Formula	Space group	Functional	Density of electronic states at ε_F [per eV per atom]
Rh2Ga4Si7	C2/m, no. 12	ML-r2SCAN	0.207
ZnMgSn	P4/nmm	ML-r2SCAN	0.293
PdFe2Hf2	Immm, no. 71	ML-r2SCAN	0.72
Ga4CeBa	Immm, no. 71	ML-r2SCAN	0.655
TiMn3B2	P6/mmm	ML-r2SCAN	0.470
V3W3Nb2	Immm, no. 71	ML-r2SCAN	0.94
Ga3ZnCa	I4mm, no. 107	ML-r2SCAN	0.185
ZnCu8Sn3	R-3m, no. 166	ML-r2SCAN	0.282
Ga7Y2	R-3m, no. 166	ML-r2SCAN	0.297
La6Hf15Ta6Sn2Bi9	P1	ML-r2SCAN+rVV10	0.643
HfMn3FeP6	P4/n	ML-r2SCAN	0.350
Au3Ni10Cu14ZnMg4	I4/mmm, no. 139	ML-r2SCAN	0.468
MoMnS5	P21/m, no. 11	ML-r2SCAN+rVV10	0.224
MnAg3	P4/nmm	ML-r2SCAN	0.328
Pt2NiTa	P4/mmm, no. 123	ML-r2SCAN	0.642
Pt2Ni6V	C2/m, no. 12	ML-r2SCAN	0.99
Pt6GeAs	P4/mmm, no. 123	ML-r2SCAN	0.556
Y5FePd2	Pbam	ML-r2SCAN	0.72
Sr4InY3	R-3m, no. 166	ML-r2SCAN	0.694
MoUB3	P21/m, no. 11	ML-r2SCAN	0.500
Mg4NiRhIn2	P-6m2	ML-r2SCAN	0.540
Ag8Ni	C2/m, no. 12	ML-r2SCAN	0.326
Pd8Ni3In5Zn	P4/mmm, no. 123	ML-r2SCAN	0.478
Zn3Cu2Be2	C2/m, no. 12	ML-r2SCAN	0.200
Nb6CrCu	I4/mmm	ML-r2SCAN	0.90
In19Ta3LaBa	Immm, no. 71	ML-r2SCAN	0.379
Ni9Mn2As	P4/mmm, no. 123	ML-r2SCAN	0.528
Co8Ba3	Immm, no. 71	ML-r2SCAN	0.605
Ni2YSi2	I4/mmm, no. 139	ML-r2SCAN	0.591
BeAgSb	C2/m, no. 12	ML-r2SCAN	0.100
Pt4MgBa2As3	P-4m2, no. 115	ML-r2SCAN	0.485
WRh19Nb4Hf3Lu3	P21/m, no. 11	ML-r2SCAN	0.472